These calculated values have been blurred a little, so none is exact

Within approximate HSE06, a single N atom replacing O immediately neighbouring the La vacancy in hexagonal La2O3 (remark: the host may rearrange around N_O–v_La(0); the host may rearrange around v_La(0)) is found to have a binding energy with pair and constituents neutral of 4.01 eV. Within approximate HSE06, substitutional Mg on the B site directly beside substitutional N on the B site in h-BN (space group P63/mmc) is found to have a ε(0/-1) above the valence band maximum of 3.08 eV.